Formula	Symmetry	Case	Method	Surface energy σ [J m-2]
Ba₂H₅Mg₂RbS₄Sr₂(010) slab	Ccce, #68	-	ML-DFT-r2SCAN	0.31
SrCu6Sn4	P-6m2	(0001) surface	ML-DFT-PBEsol	0.90